# Neural-network predictions for materials that may not exist (not first-principles results)

With ML-HSE06 + spin-orbit coupling, we obtain for AlAs0.1875P0.3125Sb0.5/GaAs0.3125Sb0.6875 on InP(001) (remark: this method failed a lab check) a valence band offset ΔEv (positive if lower in GaAs₀.₃₁₂₅Sb₀.₆₈₇₅) of -0.73 eV.
Calculations on InKSb₃P (space group P2₁/m, no. 11) with ML-GW (G0W0@r²SCAN) yield an estimated energy gap of 1.04 eV.
Calculations on the (114) surface of Co₅Fe₆ (space group I4/mmm, no. 139) with ML-DFT (r2SCAN) yield a surface energy σ of 2.81 J/m².
Calculations on the (100) surface of TcCs₂Br₆ (space group Fm3̄m, no. 225) with ML-DFT (r2SCAN) yield an ionisation energy of 5.74 eV.
Calculations on Hf2Si on AlGaN2(10-10) with ML-r²SCAN with HSE06 band edges (remark: this method failed a lab check) yield a φBn of 1.35 eV.
With ML-hybrid DFT (HSE06), we obtain for Bi₂Cu₄O (space group Cmcm, no. 63) an estimated energy gap of 0.00 eV.
With ML-r²SCAN+rVV10, we obtain for C15B9NO2 (space group P-1) a conduction-band effective mass of 0.92 m₀.
Calculations on Au₂TiTeO₆ (space group C2, no. 5) with ML-r²SCAN+U yield a bulk modulus of 92 GPa.
Calculations on the (10-1) surface of SrHf5O11 (space group P21/c) with ML-DFT (r2SCAN) yield an ionisation energy of 6.17 eV.
With ML-r²SCAN+rVV10, we obtain for VSeBr₂ (space group C2/m, no. 12) (temperature: 300) a direction-averaged phonon thermal conductivity of the isotopically pure crystal at 300 K from the Boltzmann transport equation with r2SCAN of 3.8 W/m-K.
With ML-HSE06 + spin-orbit coupling, we obtain for the Si₀.₆₅₆₂₅Ge₀.₂₁₈₇₅Sn₀.₁₂₅/SiGe (Ge content 3.125%) interface, (001) orientation, at the in-plane lattice constant of Al₀.₁₂₅Ga₀.₈₇₅As (remark: this method failed a lab check) a conduction band offset ΔEc (positive if lower in Si₀.₆₅₆₂₅Ge₀.₂₁₈₇₅Sn₀.₁₂₅) of -0.41 eV.
Calculations on RhAs on GaN(10-10) with ML-r²SCAN with HSE06 band edges (remark: this method failed a lab check) yield a φBn of 1.19 eV.
With ML-r²SCAN+rVV10 with HSE06 band edges, we obtain for 1L-PbI₂ in contact with Pd(111) (remark: this method failed a lab check) a φBn of 0.66 eV.
Calculations on the (001) surface of Li4OBr2 (space group I4/mmm) with ML-DFT (r2SCAN) yield an ionisation energy of 6.35 eV.
Calculations on AuRh₂NiGa₂ (space group Cmcm, no. 63) with ML-DFT (r2SCAN) yield an intraband plasma frequency of 3.86 eV.
With ML-HSE06 + spin-orbit coupling, we obtain for the InAsP (P content 75%)/HgSSe (Se content 37.5%) interface, (110) orientation, at the in-plane lattice constant of GaSb (remark: this method failed a lab check) a conduction band offset ΔEc (positive if lower in InAs₀.₂₅P₀.₇₅) of -0.65 eV.
With ML-r²SCAN+rVV10 with HSE06 band edges, we obtain for CuPd(110) on CuAlO2(01−12) (delafossite structure) a φBn of 1.89 eV.
With ML-hybrid DFT (HSE06), we obtain for gallium-site lithium in Hf₂GaKO₆ (space group Cmcm, no. 63) (remark: further charges may be stable) a (+1/0) charge transition level above the VBM of 0.87 eV.
Calculations on melt-quenched amorphous Se₀.₅₃Ge₀.₂₂As₀.₁₅Te₀.₁ with ML-r²SCAN with HSE06's shift (remark: a learned potential made the glass; this method failed a lab check) yield an estimated optical gap E_opt from Tauc extrapolation of 1.37 eV.
Calculations on a Nb₃In/HfSiO₄ stack with ML-DFT (r2SCAN) (remark: a learned potential made the glass; this method failed a lab check) yield a gate electrode EWF of 4.20 eV.
Calculations on Fe on Mo's site in MoSe2 (space group P63/mmc) with ML-r²SCAN+rVV10 with HSE06 band edges (remark: further charges may be stable) yield a (0/-1) charge transition level above the VBM of 0.77 eV.
With ML-DFT (r2SCAN), we obtain for Pd₂Be₄Se₅S (space group P4̄m2, no. 115) a rigidity modulus of 35.1 GPa.
Calculations on Au in Ti at 700 K with ML-DFT (r2SCAN) yield a free energy of solute segregation to grain boundaries of -0.34 eV.
With an ML model of the study of adsorption in HSE06 (starting from r²SCAN's structures), we obtain for the (0001) surface of Li₂AsGe₂ (space group P3̄m1, no. 164) a H adsorption energy (HSE06) of 0.06 eV.